- CuMnLa₂N(102) slab (P4/mmm): ML-r²SCAN γ_surf 1.06 J m⁻²
- Zn₂Ni₃Zr₃ (P3̄m1): ML-r²SCAN shear modulus 40.1 GPa
- SnTiBr₆(112̄3) slab (R3): ML-r2SCAN+rVV10 γ_surf 0.20 J m⁻²
- junction between GaAs₀.₀₆₂₅Sb₀.₉₃₇₅ and GaAs₀.₄₃₇₅Sb₀.₅₆₂₅, (001) orientation, at the in-plane lattice constant of GaAs: ML-HSE06 + SOC (remark: this method failed a lab check) conduction-band offset (second layer minus the first layer) 0.02 eV
- BaLaMgSbO6 (Pc), Si on La's site: ML-r2SCAN with HSE06 band edges (remark: further charges may be stable) (0/1-) level relative to the valence band maximum 3.93 eV
- PbUBa₄K₆S₁₂ (I4̄2d): ML-r²SCAN r2SCAN high-frequency relative permittivity 4.50
- HfZn2 on c-BN(001): ML-r2SCAN with HSE06 band edges (remark: this method failed a lab check) n-type Schottky barrier 3.10 eV
- junction between Si₀.₀₆₂₅Ge₀.₈₄₃₇₅Sn₀.₀₉₃₇₅ and ZnSe, (110) orientation, at the in-plane lattice constant of InP: ML-HSE06 + SOC (remark: this method failed a lab check) conduction-band offset (second layer minus the first layer) 0.28 eV
- a-Ti₅₉Ta₂₃Si₁₈: ML-r²SCAN (remark: a learned potential made the glass) mass density (ρ) 7.43 g/cm^3
- AlIr₂V₅ (I4/mmm): ML-r²SCAN unscreened plasma frequency 3.21 eV
- As12H11F3Sb6 (P-1): ML-r2SCAN+rVV10 conduction-band effective mass 0.63 m_0
- Hf₄Sc₂NaB₁₀O₂ (P6̄m2): ML-r²SCAN predicted Eg 0.00 eV
- a-ZrO₂ covered by crystalline Cu: ML-r²SCAN (remark: a learned potential made the glass; this method failed a lab check) WF_eff 4.18 eV
- amorphous Ga42Sb27Te28Ag3: ML-r2SCAN+rVV10 (remark: a learned potential made the glass) formation energy per atom (E_form) -0.09 eV atom⁻¹
- tetragonal Fe₂B(101) on a face-centered cubic Pt(111) substrate: ML-r2SCAN+rVV10 (remark: this method failed a lab check) work of separation W_sep 4.47 J m⁻²
- Mo₃Zn₂O₈(213̄0) slab (P6₃mc): ML-r2SCAN+U γ_surf 1.58 J m⁻²
- junction between CdS₀.₅₆₂₅Se₀.₄₃₇₅ and AlAs₀.₂₅Sb₀.₇₅, (001) orientation, at the in-plane lattice constant of InP: ML-HSE06 + SOC (remark: this method failed a lab check) conduction-band offset (second layer minus the first layer) 1.03 eV
- Bi(0001) on a VC(110) substrate: ML-r2SCAN+rVV10 (remark: this method failed a lab check) work of separation W_sep 1.52 J m⁻²
- Ta(I) alloy at 400 K: ML-r²SCAN ΔG_seg (bulk → GB) -1.27 eV
- CuZn(110) on a ZnAl₂O₄(001) substrate: ML-r2SCAN+rVV10 with HSE06 band edges n-type Schottky barrier 2.65 eV
- CoLi₂O₃(201̄) slab (C2/m), from the bulk band edges: ML-r2SCAN+U ionisation energy 5.55 eV
- Ir(111) on a CaF₂(110) substrate: ML-r2SCAN+rVV10 with HSE06 band edges n-type Schottky barrier 5.15 eV
- face-centered tetragonal In, dilute V solute: ML-r²SCAN ΔH_sol (elemental solute reference) 0.76 eV
- Bi (R3̄m), dilute Zr solute: ML-r2SCAN+rVV10 ΔH_sol (elemental solute reference) 0.82 eV